Estimates, from a fitted model

# ML-estimated direct band-gap energy [eV]; ML-estimated band gap energy [eV]; ML-estimated volume per atom V₀ [Å^3]; ML-estimated highest zone-center phonon frequency [meV]
Al1 Bi1 Se1: 1.38 0.96 28 46.9
Eu3Ti2Ag2Se8 (I-43d): 1.19 1.15 24 30.7
Ru1 S3 Tb1: 0.77 0.76 18.1 46.1
Cd0.92Cu0.08O: 1.74 2.28 13.2 55.4
Nd1.6Bi0.4S3: 1.78 1.62 23 39.3
Y0.37Bi1.63O3: 3.19 2.76 16.2 78.9
Fe1 Sn1 Te1: 0.56 0.34 22 28.0
In2 Ni1 Te4: 0.77 0.61 30 26.2
Cu4GeN4 (P63mc): 1.35 1.45 11.8 98.0
Cu2 S3 Ta1: 1.50 1.54 18.6 50.0
Si0.9In0.1Se: 1.90 1.75 25 64.9
Al4 C4 Ge1: 2.87 2.25 11.7 106
Co1 Cs3 S9 Ta6 Te10: 0.58 0.47 29 49.0
Ge0.93Sn0.07S: 1.54 1.53 21 40.7
Ru0.9Ir0.1Se2: 1.08 0.79 17.5 37.0
PbP2H16C6Cl2: 4.38 3.78 11.6 409
Ag3 Cr2 Cu1 Er1 S7: 1.40 1.10 18.9 47.5
Ho1 Na1 Te2: 2.73 2.19 31 19.6
Ag1 Dy1 O2: 4.31 3.51 16.4 73.9
Ag1 B1 O2: 3.31 3.00 11.8 173
Eu2 F9 La1: 4.52 4.64 13.4 64.1
Br1 Ir1 O1: 1.64 1.65 18.5 78.7
SrDyCu0.3Ag0.7Se3: 2.26 2.01 25 23.9
N4 Ti3: 0.96 0.89 9.6 91.2